Predictions of a model fitted to DFT (not first-principles results)

Cl₃InNa (space group P-31m), for T = 300 K
functional: ML-r²SCAN+rVV10
phonon thermal conductivity of the isotopically pure crystal: 1.14 W m-1 K-1

Al₅Ca₂N₉O₇Si₆ (space group P2₁/m), for T = 300 K
functional: ML-r²SCAN
phonon thermal conductivity of the isotopically pure crystal: 13.0 W m-1 K-1

AlGaP2 (space group R3m)
functional: ML-r²SCAN+rVV10
isotopically pure average lattice thermal conductivity at 300 K (r2SCAN, BTE): 61 W m-1 K-1

TlYP2Se6 (space group P21)
functional: ML-r²SCAN+rVV10
isotopically pure average lattice thermal conductivity at 300 K (r2SCAN, BTE): 0.64 W m-1 K-1